Surrogate-model predictions

| crystal | symmetry | system | method | result |
|---|---|---|---|---|
| InGaZnO4 | P2/m | H at an interstitial site as a nearest neighbour of a single Ga atom replacing O, an ordered alloy | ML-HSE06 | defect-pair binding energy for Ga_O(+3) + H_i(+1) → Ga_O–H_i(+4) -0.94 eV |
| HfO2 | Pca21 | C at a site normally held by O in the first coordination shell of the Cu interstitial | ML-estimated HSE06 | neutral binding energy 3.5 eV |